Estimates, from a fitted model

# ML-estimated thermal conductivity κ [W m⁻¹ K⁻¹]; ML-estimated formation enthalpy [eV per atom]
Bi₂PTi₂YbZn₂: 1.80 -0.62
H₂O₂Sr (space group P-3m1): 8.5 -2.01
Rb2Ni0.8Pd0.2As2 (space group Cmcm): 1.00 -0.51
V₂P₀.₅₅S₀.₄₅C: 22.9 -0.78
CrTe₃Ti: 1.33 -0.62
Al₂Ba₅P₆: 1.17 -1.18
NaO₆Ru₂Tb: 2.75 -2.01
Cd₈Ga₆Mg₅S₁₂Te₁₀: 1.17 -0.84